These calculated values have been blurred a little, so none is exact

* diamond cubic Si, substitutional phosphorus complexed with substitutional carbon (P_Si–C_Si): approximate HSE06 E(1+/0) - E_VBM 0.64 eV
* ordered Hf0.5Zr0.5O2 (space group #7), oxygen vacancy complexed with nitrogen incorporated on the oxygen sublattice (V_O–N_O), ordered alloy: approximate HSE06 (remark: the host may rearrange around N_O–v_O(+7); N_O–v_O(+7) may not be converged; N_O–v_O(+5) may not be converged; a level of N_O–v_O may be missing) E(7+/5+) - E_VBM 0.96 eV
* alpha-Al2O3 (space group #167), aluminum vacancy complexed with chlorine incorporated on the oxygen sublattice (V_Al–Cl_O): approximate HSE06 (remark: Cl_O–v_Al can rearrange into a lower defect; v_Al can rearrange into a lower defect) Eb for Cl_O[1+] + V_Al[0] -> (Cl_O-V_Al)[1+] (positive if bound) 2.16 eV
* monoclinic HfO2, tantalum incorporated on the hafnium sublattice complexed with aluminum incorporated on the hafnium sublattice (Ta_Hf–Al_Hf): approximate HSE06 Eb for Al_Hf[1-] + Ta_Hf[1+] -> (Al_Hf-Ta_Hf)[0] (positive if bound) 0.47 eV